Properties predicted by machine learning for possibly hypothetical materials (not calculations)

Formula & Symmetry & Functional & Optical reflectivity R at 650 nm [%] \\
\hline
Ti3Al2 & No. 139 & ML-DFT-r2SCAN & 55 \\
MgSnSe & No. 67 & ML-r2SCAN+rVV10 & 51 \\
Ca2In6Ga & No. 65 & ML-DFT-r2SCAN & 76 \\
La5BiSe4 & C2/m & ML-r2SCAN+rVV10 & 20 \\
ScPt2Ga3 & No. 139 & ML-DFT-r2SCAN & 55 \\
TiMoN2 & Pbcm & ML-DFT-r2SCAN & 48 \\
Ba3Al2In2Si4 & No. 25 & ML-DFT-r2SCAN & 42 \\
BaSrPtGe & R3m & ML-r2SCAN+rVV10 & 56 \\
Pt5In2P & I4/mmm & ML-DFT-r2SCAN & 57 \\
Ni5PdAl2 & No. 123 & ML-DFT-r2SCAN & 66 \\
Ti2PTe & R3m & ML-DFT-r2SCAN & 44 \\
Ba2Si3AgAl4 & No. 115 & ML-DFT-r2SCAN & 53 \\
MgAg7Pd7Pt & P-42m & ML-DFT-r2SCAN & 61 \\
BaLa6Bi4 & No. 187 & ML-r2SCAN+rVV10 & 39 \\
Mn2CoRhAs2 & No. 6 & ML-DFT-r2SCAN & 48 \\
ScAuBi & No. 216 & ML-DFT-r2SCAN & 46 \\